Predictions of a model fitted to DFT for known or invented materials (not simulated directly)

With ML-r²SCAN+rVV10, we obtain for Fm-3m Li3Sb(100) on Pnma YAlO3(001) (remark: this method failed a lab check) a W_sep of 1.3 J/m2.